Estimates for ideal, clean interfaces

Gd2Ti2O7 (100) (Fd-3m) with a Cr2AlC (0001) (P63/mmc) overlayer
functional: estimated r2SCAN+rVV10
remark: this method failed a lab check: work of separation
W_sep: 1.8 J m⁻²

Sn (101) (I41/amd) with a B13C2 (01-15) (R-3m) overlayer
functional: estimated r2SCAN+rVV10
W_sep: 1.8 J m⁻²

Nb3Si (100) (P42/n) with a Hf2Ge (101) (I4/mcm) overlayer
functional: estimated r2SCAN+rVV10
W_sep: 3.4 J m⁻²

SrGd2O4 (001) (Pnma) with a Pd4S (001) (P-421c) overlayer
functional: estimated r2SCAN+rVV10
remark: this method failed a lab check: work of separation
W_sep: 1.5 J m⁻²